{"compound": "amorphous N0.6Y0.4O1.5 on GaSb", "method": "ML-r2SCAN with hybrid band edges", "remark": "a learned potential made the glass; this method failed a lab check", "electron barrier [eV]": 1.80}
{"compound": "ZnScRhO₄", "space_group": "Imma, no. 74", "method": "ML-DFT-r2SCAN", "mean electron mass [m_e]": 0.63}
{"compound": "MoAlSi", "space_group": "Pnma, no. 62", "method": "ML-DFT-r2SCAN", "bulk modulus [GPa]": 182}
{"compound": "Sb", "space_group": "R3̄m, no. 166", "system": "dilute Ga impurity", "method": "ML-r2SCAN+rVV10", "heat of solution from its element [eV]": 0.24}
{"compound": "Cd₀.₆₂₅Hg₀.₃₇₅Te/Mg₀.₄₃₇₅Hg₀.₅₆₂₅Te heterojunction grown on CdTe(001)", "method": "ML-HSE06+SOC", "remark": "this method failed a lab check", "hole barrier from the first layer into the second [eV]": 0.18}
{"compound": "Ti₆Ga₆Si₆Ir₇Ru₆", "space_group": "Pm, no. 6", "method": "ML-DFT-r2SCAN", "shear modulus [GPa]": 100}
{"compound": "alpha-HfF₄", "method": "ML-DFT-r2SCAN", "mean electron mass [m_e]": 2.23}
{"compound": "Ga₈SbAs₇", "space_group": "P4/mmm, no. 123", "method": "ML-DFT-HSE06", "predicted band gap [eV]": 0.13}
{"compound": "Li₂InTe₃ (100)", "space_group": "Cc, no. 9", "method": "ML-r2SCAN+rVV10", "surface energy [J/m2]": 0.33}
{"compound": "SrHf0.75Ti0.25O3/K0.5Na0.5SbO3 on Ba0.5Ca0.5Hf0.5Ti0.5O3(001)", "method": "an ML model of a dielectric-dependent hybrid+SOC", "remark": "this method failed a lab check", "hole barrier from the first layer into the second [eV]": 0.23}
{"compound": "SbW on top of a-HfSiO₄", "method": "ML-DFT-r2SCAN", "remark": "a learned potential made the glass; this method failed a lab check", "effective work function [eV]": 4.67}
{"compound": "Fe₂Sn", "space_group": "P4/mmm, no. 123", "method": "ML-DFT-r2SCAN", "plasma frequency [eV]": 5.29}